Estimates, from a fitted model

ML-estimated band gap [electron volts]:
Gd2HfSe5: 0.9
Cs3Sm(AsS4)2 (C2/c): 2.3
CsKP2Se8: 2.3
Si0.99Ge0.01Te: 1.0
Rb3S7Tl3Zn: 2.1
Al3AgSe5: 2.9
BiAs2S4Cl: 1.7
Li2P4Se4O19: 5.2
CaTeBr: 1.9
AlOF: 9.9
Cs2.94Rb0.06PrCl6: 6.3
Ti0.95V0.05Fe0.89F4: 3.4
Ba0.4Sr0.6O: 4.9
Co3Sn0.38In1.62S2: 0.43
YSiSe: 1.0
BiTe0.06Se0.94I: 1.2